Estimates, from a fitted model

Columns: ML-estimated formation energy [eV/atom]; ML-estimated thermal conductivity λ [W/(cm K)]; ML-estimated volume per atom V₀ [Å³]; ML-estimated linear thermal expansion coefficient [10⁻⁶/K]
HBrO3 | -0.25 0.0147 13.0 46
ScClO | -3.34 0.083 17.9 12
B1 N5 Sr6 | -0.93 0.0227 19.6 14
O6 Pr2 W1 | -3.19 0.0254 14.1 6.7
O5 Te1 Y2 | -2.96 0.0214 14.7 10
H1 O1 P1 | -1.08 0.0408 13.8 28
Ca11 Fe6 Ge4 O28 | -2.56 0.0426 12.2 10
hexagonal Hg3 Pd1 (space group P63/mmc, no. 194) | -0.16 0.452 19.8 24
Eu0.03Sn4.97Te6 | -0.28 0.0482 32 18
Al1 As1 La2 O6 Te1 | -2.82 0.0175 15.8 11
Ni5 Y8 | -0.36 0.0208 23 15
Al3Tb2 | -0.55 0.117 22 13
Cd2 Cs4 I9 Li1 | -1.38 0.00353 45 36
Y3Ni0.5SiTe6.65O0.35 | -1.19 0.0086 28 13
NaSmH2CO5 | -2.16 0.0126 11.0 19
Cr1 I1 | -0.38 0.0175 28 19